Estimates, from a fitted model

# ML-estimated bulk modulus [GPa]; ML-estimated θ_D [K]; ML-estimated formation enthalpy per atom [eV/atom]
Zn₀.₉₆Cu₀.₀₃Pb₀.₀₁CS₀.₁₂O₂.₈₈ (R3̄c), 116, 487, -1.64
Ce1 O4 Sn1, 186, 448, -2.86
SrBa₀.₃Ca₂.₇Ge₀.₄₄, 19.0, 193, -0.24
Ca3 Mo2 O7, 141, 490, -2.75
Sc2Co2O7, 205, 605, -2.35
Br6 Hg2, 11.8, 103, -0.50
Yb0.95Ba0.05B2, 163, 450, -0.55
LuGaZr2, 84, 260, -0.43
Ta2N5, 255, 488, -0.61
Ba3 Ge3 Ir2 O12, 102, 332, -2.17
NaAl₀.₈₇Fe₀.₁₃Si₂O₆, 134, 729, -3.06
Cr2 O4 Pb1, 135, 345, -2.00
Co1 Er1 In1 (Pnma), 88, 256, -0.39
Na0.54Ca0.32Mg0.46Ti0.68Si2O6, 115, 639, -3.13
Bi2B4O9, 44.9, 351, -2.21
Ga1 Li1 O8 Sc4 (F4̄3m), 160, 618, -3.43
Pt3 Tl1, 196, 194, -0.10
Ca3 Lu2 O6, 114, 420, -3.54
B3 Ge1 Li9 N10 Zn4, 88, 570, -0.75
K3Al6BrO10, 68, 459, -3.08
B2 Co2 Pd1 Sm1, 185, 468, -0.52
Al2 S5 Zr1 (P2₁/c), 62, 386, -1.54
BaV(MnO3)2, 86, 386, -2.54
B2Pr, 137, 539, -0.56